Rough figures, taken from calculations and perturbed at random

Calculations on interstitial H with Al occupying one Hf site as its nearest neighbour in ferroelectric orthorhombic HfO2 with approximate HSE06 yield a fixed-charge binding energy (q = -2) of 0.03 eV.